Machine-learning estimates, not calculations

## monoclinic HfO2 [P21/c], B on Hf's site next to Sc on Hf's site
surrogate HSE06 results
pair binding energy (B_Hf(+1) + Sc_Hf(-1) → B_Hf–Sc_Hf(0)): 1.04 eV

## alpha-quartz SiO2, interstitial K adjacent to an extra H atom between lattice sites
ML-HSE06 results
association energy for H_i(-1) + K_i(+1) → H_i–K_i(0): 1.84 eV